Crystal & Space group & Case & Functional & Surface energy per unit area [J m⁻²] \\
\hline
bismuth gallium germanide BiGaGe & P3_212 & (0001) surface plane & ML-r²SCAN & 0.45 \\
scandium vanadium oxide Sc2V4O9 & P-3c1 & (0001) surface plane & ML-r²SCAN & 1.53 \\
lanthanum platinum scandium sulfide La2PtScS6 & P2_1/c & (1 0 -2) surface plane & ML-r2SCAN+U & 0.67 \\
potassium ruthenium indium hydride KRuInH6 & P312 & (0001) surface plane & ML-r²SCAN & 0.32 \\
scandium iridium arsenide Sc4Ir7As6 & Im-3m & (2 1 1) surface plane & ML-r²SCAN & 1.13 \\
MnIr2Be intermetallic & Pnma & (1 1 1) surface plane & ML-r²SCAN & 2.51 \\
zinc indium titanium oxide ZnIn2TiO6 & R3 & (10-14) surface plane & ML-r²SCAN & 1.23 \\
yttrium indium oxide Y4In2O9 & P2_1/c & (1 1 0) surface plane & ML-r²SCAN & 1.17 \\
rubidium tin bismuth selenide RbSnBiSe3 & P4_12_12 & (2 0 1) surface plane & ML-r2SCAN+rVV10 & 0.33 \\
chromium tin sulfide Cr3SnS8 & R-3m & (11-26) surface plane & ML-r²SCAN & 0.38 \\
ScTiPt2 & P2/m & (10-2) surface & ML-GGA-PBEsol & 1.68 \\
cesium thorium selenide Cs2ThSe3 & C2/m & (1 0 0) surface plane & ML-r2SCAN+rVV10 & 0.33 \\
barium silicide BaSi2 & P6_3/mmc & (10-10) surface plane & ML-r²SCAN & 0.51 \\
Hf3TaAu8 intermetallic & R3m & (11-20) surface plane & ML-r²SCAN & 1.50 \\
Sc2Ti14W21N38 & Cmmm & (010) surface & ML-GGA-PBEsol & 1.79 \\
ZrSc2Nb12W24C3 & I4/mmm & (101) surface & ML-r²SCAN & 3.14 \\